Estimated by a model fitted to DFT

Calculations on a film of tetragonal HgI2(001) on rhombohedral ScAlCO(01-12) with ML-r2SCAN+rVV10 yield an interfacial work of separation of 0.46 J/m².
With ML-r2SCAN+rVV10, we obtain for a film of orthorhombic CrB(010) on cubic Ti2C(100) an interfacial work of separation of 4.11 J/m².
With ML-r2SCAN+rVV10, we obtain for I4/mmm K2MgH4(001) on I-42m Cu2HgSiTe4(001) an interfacial work of separation of 0.59 J/m².
With ML-r2SCAN+rVV10, we obtain for a film of tetragonal Nb5Se4(100) on hexagonal Zr5Ge3(10-10) an interfacial work of separation of 1.59 J/m².
With ML-r2SCAN+rVV10, we obtain for I4/mmm Pt2Si(112) on Fm-3m YSe(100) an interfacial work of separation of 2.28 J/m².
Calculations on Pm-3m HoMg(100) on P63/mmc Li3P(0001) with ML-r2SCAN+rVV10 (remark: this method failed a lab check: work of separation) yield an interfacial work of separation of 1.14 J/m².
With ML-r2SCAN+rVV10, we obtain for a film of tetragonal Sn(110) on hexagonal MoS2(0001) (remark: this method failed a lab check: work of separation) an interfacial work of separation of 0.4 J/m².
Calculations on Co(0001) on N-ended TaN(10−12) (tungsten carbide structure) with ML-r2SCAN+rVV10 (remark: this method has passed no lab check, and failed one on pairs that react) yield an interfacial work of separation of 2.76 J/m².
Calculations on a film of β-Mo2N(001) on cubic TaC(100) with ML-r2SCAN+rVV10 yield an interfacial work of separation of 4.57 J/m².
With ML-r2SCAN+rVV10, we obtain for a film of cubic KCl(110) on cubic GaSb(110) an interfacial work of separation of 0.45 J/m².
Calculations on a film of fcc Au(111) on layered LiNbO2(0001) with ML-r2SCAN+rVV10 (remark: this method failed a lab check: work of separation) yield an interfacial work of separation of 1.14 J/m².
Calculations on a film of cubic BaF2(110) on tetragonal CuAlSe2(101) with ML-r2SCAN+rVV10 yield an interfacial work of separation of 0.63 J/m².
Calculations on a RuAl(110) coating on CaSnO3(001) (orthorhombic perovskite type) with ML-r2SCAN+rVV10 (remark: this method failed a lab check: a work of adhesion's change between two substrates) yield an interfacial work of separation of 2.22 J/m².
Calculations on a film of orthorhombic Na2PtO2(011) on rhombohedral CdCN2(01-12) with ML-r2SCAN+rVV10 yield an interfacial work of separation of 0.68 J/m².
With ML-r2SCAN+rVV10, we obtain for I4/mcm Ni2B(101) on Pm-3m SrTiO3(110) (remark: this method failed a lab check: work of separation) an interfacial work of separation of 1.42 J/m².
With ML-r2SCAN+rVV10, we obtain for an Au(111) coating on Ti-terminated Ti2AlN(0001) (211 MAX type) (remark: this method has passed no lab check, and failed one on pairs that react) an interfacial work of separation of 4.59 J/m².
With ML-r2SCAN+rVV10, we obtain for a Li(110) coating on WB(112) (α-MoB type) (remark: this method has passed no lab check, and failed one on pairs that react) an interfacial work of separation of 2.4 J/m².
With ML-r2SCAN+rVV10, we obtain for a film of rhombohedral RbHoS2(10-14) on TiSi2-type RuAl2(001) an interfacial work of separation of 1.01 J/m².
With ML-r2SCAN+rVV10, we obtain for a Ti(0001) coating on HfGeO4(001) (scheelite type) (remark: this method failed a lab check: a work of adhesion's change between two substrates) an interfacial work of separation of 4.24 J/m².
Calculations on P2/c ScNbO4(110) on I4/mmm KrF2(101) with ML-r2SCAN+rVV10 yield an interfacial work of separation of 0.72 J/m².
With ML-r2SCAN+rVV10, we obtain for a film of CsCl-type NdCd(100) on monoclinic ZrTe3(10-1) an interfacial work of separation of 2.48 J/m².
With ML-r2SCAN+rVV10, we obtain for a film of rhombohedral PtTe(0001) on orthorhombic YF3(101) (remark: this method failed a lab check: work of separation) an interfacial work of separation of 0.28 J/m².
Calculations on P6/mmm SrAg5(0001) on Ccce AuSn4(001) with ML-r2SCAN+rVV10 yield an interfacial work of separation of 1.42 J/m².
With ML-r2SCAN+rVV10, we obtain for a film of bcc Mo(110) on cubic VN(100) an interfacial work of separation of 3.08 J/m².
With ML-r2SCAN+rVV10, we obtain for a film of L10 NbIr(100) on orthorhombic BaCu2Se2(001) (remark: this method failed a lab check: work of separation) an interfacial work of separation of 3.27 J/m².
Calculations on a film of hexagonal Pt2B(0001) on SiO2(001) [P4_12_12] with ML-r2SCAN+rVV10 (remark: this method failed a lab check: work of separation) yield an interfacial work of separation of 1.64 J/m².
Calculations on a film of orthorhombic BaCO3(001) on SiC(111)B [F-43m] with ML-r2SCAN+rVV10 yield an interfacial work of separation of 1.38 J/m².
With ML-r2SCAN+rVV10, we obtain for Pm-3m YbPd(110) on Fddd TiGe2(010) an interfacial work of separation of 2.11 J/m².
Calculations on a film of hexagonal YB2(10-11) on monoclinic AlNbO4(001) with ML-r2SCAN+rVV10 (remark: this method failed a lab check: work of separation) yield an interfacial work of separation of 1.2 J/m².
With ML-r2SCAN+rVV10, we obtain for a film of monoclinic AlNbO4(20-1) on cubic MgS(100) an interfacial work of separation of 0.64 J/m².
With ML-r2SCAN+rVV10, we obtain for a film of hexagonal LaSeF(10-12) on cubic Ge(110) an interfacial work of separation of 1.09 J/m².
With ML-r2SCAN+rVV10, we obtain for a film of cubic Cu3NbS4(110) on cubic ZnSe(110) an interfacial work of separation of 0.71 J/m².